Output of a DFT surrogate for materials that may not exist (not calculations)

With ML-r2SCAN+rVV10, we obtain for Na2HgCoCl6 in #139 a hole effective mass in the ab plane of 2.02 m_0.
With ML-r2SCAN, we obtain for MnZnSn2Bi4S12 in #146 a hole effective mass in the ab plane of 2.48 m_0.
Calculations on Sr3Mg2Cu2Sb4 in #164 with ML-r2SCAN+rVV10 yield a hole effective mass in the ab plane of 0.159 m_0.
Calculations on RbAgMgTe2 in I-4m2 with ML-r2SCAN+rVV10 yield a hole effective mass in the ab plane of 0.85 m_0.
With ML-r2SCAN+rVV10, we obtain for Cs2Ge2Se5 in P4/ncc a hole effective mass in the ab plane of 3.7 m_0.
With ML-r2SCAN+rVV10, we obtain for FrAtCl2 in R-3m a hole effective mass in the ab plane of 2.14 m_0.
Calculations on Ba3SrRe2N6 in #164 with ML-r2SCAN yield a hole effective mass in the ab plane of 1.81 m_0.
With ML-r2SCAN+rVV10, we obtain for RbEuBr3 in #140 a hole effective mass in the ab plane of 26.0 m_0.
With ML-r2SCAN+U, we obtain for Cs2KMo3F12 in #166 a hole effective mass in the ab plane of 3.4 m_0.
Calculations on NiMoO4 (nickel molybdate) in #109 with ML-r2SCAN yield a hole effective mass in the ab plane of 2.04 m_0.
Calculations on Li16Nb3V2Fe3Cl44 in #123 with ML-r2SCAN+U+rVV10 yield a hole effective mass in the ab plane of 8.6 m_0.
With ML-r2SCAN, we obtain for Ca2RuO6 in #136 a hole effective mass in the ab plane of 2.67 m_0.